Estimates, from a fitted model

Table. ML-estimated band-gap energy [eV].
K6SeI4 = 3.61
Sn3Tl7ErTe11 = 0.52
Cu3Dy2CsO5 = 2.98
NiSrSO = 1.03
KGaS2 (space group C2/c) = 3.65
NaSbO2 (space group C2/c) = 2.71
HfS1.79Te0.21 = 1.10
Cu2Eu2O5 = 2.06
Al2Hg0.25Mg0.75S4 = 3.45
LiH2F0.95Cl0.05S = 5.36
LiBaPS4 = 3.82
Ag2Ga2Nb6O23Sr4 = 3.29
Na3GaSe3 (space group P21/c) = 2.76
Bi2S2FI = 1.42
Ba0.75Ca0.25Te = 3.09
Tl0.2Li0.8Cr5S8 = 0.99